ML estimates for known or invented materials:

Compound  Symmetry  Case  Theory  Result
PdSnTe  Pbca  -  ML-r²SCAN  magnetic moment 0.00 μB per atom
In2AlBSe4  I-4  -  ML-r2SCAN shifted to the HSE06 gap  refractive index at 589 nm (along c) 3.4
Sr8Ir5Se  I-4  -  ML-r2SCAN+rVV10  formation energy with spin-orbit coupling -0.4 eV/atom
CsAlSi4Te10  I-4  -  ML-HSE06  predicted band gap with spin-orbit coupling 2.3 eV
Rb2SCl6  Fm-3m  at 300 kelvin  ML-r2SCAN+rVV10  frequency below which heat is carried (90%) 126 cm-1
KHg2VBr8  P-1  -  ML-r2SCAN+rVV10  predicted least direct gap 1.0 eV
Sc4Rh2NiZn  R-3m  -  ML-r²SCAN  colour CIELAB (L*) 67
CsNaAgSeCl  P1  -  ML-r2SCAN+rVV10  predicted least direct gap 1.9 eV
Ce2HTe2Cl  P-6m2  -  ML-r2SCAN shifted to the HSE06 gap  refractive index at 589 nm (across c) 2.7
Np(As2Se6)2  I4_1/a  -  ML-r2SCAN shifted to the HSE06 gap  birefringence at long wavelengths 0.11
Li2BaSnS4  P-43n  -  ML-r²SCAN  vibrational free energy (100 K) 36 meV/atom
La2Zn4CuNiS12  C2/m  -  ML-vdW-DF-cx  density 4.3 g/cm³